crystal & space group & functional & result \\
\hline
Ag2In2Te3Se & C2 & ML-r2SCAN & r2SCAN electronic dielectric constant 9.6 \\
CsHgAuSe$_{2}$ & #119 & ML-HSE06 & optical permittivity ε$_{opt}$ 5.89 \\
ScCrGe2Bi2O10 & P3 & ML-r2SCAN+U and HSE06 & optical permittivity ε$_{opt}$ 4.40 \\
CdSc3InGa4TiO15 & P21 & ML-r2SCAN & r2SCAN electronic dielectric constant 4.31 \\